Estimates, from a fitted model

# ML-estimated volume per atom [Å³/atom]; ML-estimated Debye temperature θ_D [K]
LiMgAsH2O5 = 10.56, 469
Tb2Al3Sb2 = 23.7, 279
N3 Si2 Ta3 Ti2 = 12.24, 482
Br3 F3 Ir1 = 22.3, 135
cesium barium chloride (CsBaCl3) = 35.9, 172
silver tungsten fluoride (AgWF7) = 14.55, 144
Cu1 Fe1 O6 Se2 = 13.26, 302
B1 Ba2 O6 (P2_1/c) = 14.85, 278